Estimates for ideal, clean interfaces

## V2AlC(0001) on top of AlF3(10-11)
ML-r²SCAN+rVV10 results
remark: this method failed a lab check: work of separation
interfacial work of separation: 1.5 J/m2

## Fm-3m Co2FeAl(111) on Pm-3m KMgF3(100)
ML-r²SCAN+rVV10 results
remark: this method failed a lab check: work of separation
interfacial work of separation: 0.5 J/m2

## CuS2(110) on top of Hf3Al3C5(0001)
ML-r²SCAN+rVV10 results
interfacial work of separation: 2.8 J/m2

## Nb3Sn(111) on top of Ir(110)
ML-r²SCAN+rVV10 results
interfacial work of separation: 6.2 J/m2

## MgAg(110) on top of TaIr3(100)
ML-r²SCAN+rVV10 results
interfacial work of separation: 3.6 J/m2

## MgB2(0001) on top of LaS(100)
ML-r²SCAN+rVV10 results
interfacial work of separation: 2.7 J/m2

## ZrPtGe(100) on top of Mo(110)
ML-r²SCAN+rVV10 results
interfacial work of separation: 3.9 J/m2

## Pm-3m SrMg(100) on R-3m KPrS2(10-14)
ML-r²SCAN+rVV10 results
remark: this method failed a lab check: work of separation
interfacial work of separation: 0.8 J/m2

## PdCoO2(0001) on top of CsCl(100)
ML-r²SCAN+rVV10 results
remark: this method failed a lab check: work of separation
interfacial work of separation: 0.9 J/m2

## Mo2N(100) on top of LaZn(110)
ML-r²SCAN+rVV10 results
interfacial work of separation: 2.6 J/m2

## Fm-3m Pt(110) on Fm-3m Ar(100)
ML-r²SCAN+rVV10 results
remark: this method failed a lab check: work of separation
interfacial work of separation: 0.2 J/m2

## R-3c GaF3(10-14) on R-3m B(11-20)
ML-r²SCAN+rVV10 results
interfacial work of separation: 3.2 J/m2

## Mg(0001) on Ta3N5(110)
ML-r²SCAN+rVV10 results
remark: this method failed its lab check
interfacial work of separation: 1.1 J/m2

## CoB(210) on top of SrP(10-10)
ML-r²SCAN+rVV10 results
remark: this method failed a lab check: work of separation
interfacial work of separation: 2.1 J/m2

## CaS(100) on top of KO(010)
ML-r²SCAN+rVV10 results
interfacial work of separation: 0.4 J/m2

## YB12(111) on top of Ti2GaN(0001)
ML-r²SCAN+rVV10 results
interfacial work of separation: 8.6 J/m2

## PtSi(101) on top of Rb2Se(110)
ML-r²SCAN+rVV10 results
remark: this method failed a lab check: work of separation
interfacial work of separation: 1 J/m2

## ScB12(110) on top of Na2Te(110)
ML-r²SCAN+rVV10 results
remark: this method failed a lab check: work of separation
interfacial work of separation: 1.2 J/m2

## Co2MnSn(100) on top of TiC(100)
ML-r²SCAN+rVV10 results
interfacial work of separation: 4.6 J/m2

## RuS2(100) on top of CsPbCl3(100)
ML-r²SCAN+rVV10 results
interfacial work of separation: 0.7 J/m2

## Ag(110) on top of YGe(001)
ML-r²SCAN+rVV10 results
interfacial work of separation: 2 J/m2

## Hf3Si2(100) on top of TlAlF4(001)
ML-r²SCAN+rVV10 results
remark: this method failed a lab check: work of separation
interfacial work of separation: 1.4 J/m2

## Y2BiO2(103) on top of BaAgP(0001)
ML-r²SCAN+rVV10 results
remark: this method failed a lab check: work of separation
interfacial work of separation: 0.5 J/m2

## body-centered cubic W(110) on top of KO(010)
ML-r²SCAN+rVV10 results
remark: this method failed a lab check: work of separation
interfacial work of separation: 0.5 J/m2

## Hf(10-10) on top of Sr4P2O(101)
ML-r²SCAN+rVV10 results
remark: this method failed a lab check: work of separation
interfacial work of separation: 1.5 J/m2

## Ti5Te4(110) on top of Ag3Sn(021)
ML-r²SCAN+rVV10 results
interfacial work of separation: 0.8 J/m2

## LaPb3(100) on top of Mg2SiO4(010)
ML-r²SCAN+rVV10 results
remark: this method failed a lab check: work of separation
interfacial work of separation: 1.4 J/m2

## BaZrO3(110) on top of BaHfN2(001)
ML-r²SCAN+rVV10 results
interfacial work of separation: 0.6 J/m2

## Hf3Si2(110) on top of Li(110)
ML-r²SCAN+rVV10 results
interfacial work of separation: 2.2 J/m2

## Hf3Si2(100) on top of CaSO4(010)
ML-r²SCAN+rVV10 results
remark: this method failed a lab check: work of separation
interfacial work of separation: 1.1 J/m2

## BaTe(100) on top of Rb2O(110)
ML-r²SCAN+rVV10 results
interfacial work of separation: 0.6 J/m2

## I4/mmm WSi2(101) on Pm-3m ErMg(110)
ML-r²SCAN+rVV10 results
interfacial work of separation: 3.2 J/m2